Machine-learning estimates, not calculations

According to ML-predicted r2SCAN+rVV10, the orthorhombic Ni2Ge(100)/bcc Na(110) interface has a work of separation of 1.51 J/m².
According to ML-predicted r2SCAN+rVV10, Zr-terminated SrZrO3(010) covered by Cu3Au(111) (remark: this method failed a lab check: a work of adhesion's change between two substrates) has a work of separation of 1.13 J/m².
At the ML-predicted r2SCAN+rVV10 level, the orthorhombic Sb2S3(101)/cubic SrTiO3(110) interface shows a work of separation of 0.6 J/m².
According to ML-predicted r2SCAN+rVV10, the cubic ScSb(100)/orthorhombic SrHfO3(010) interface (remark: this method failed a lab check: work of separation) has a work of separation of 1.42 J/m².
At the ML-predicted r2SCAN+rVV10 level, Pm-3m TaIr3(111) on P-3m1 Ta2C(0001) shows a work of separation of 6.13 J/m².
At the ML-predicted r2SCAN+rVV10 level, the rhombohedral PdCoO2(01-15)/cubic LaRu2(111) interface shows a work of separation of 3.28 J/m².
According to ML-predicted r2SCAN+rVV10, the fcc Rh(111)/ilmenite-type CaSnO3(0001) interface (remark: this method failed a lab check: work of separation) has a work of separation of 0.87 J/m².
According to ML-predicted r2SCAN+rVV10, Ni(111) on PdSi(111) (MnP structure) (remark: this method has passed no lab check, and failed one on pairs that react) has a work of separation of 3.61 J/m².